formula  symmetry  method  long-wavelength birefringence
Y2ScCrO6  P21/c  ML-r2SCAN shifted to the HSE06 gap  0.036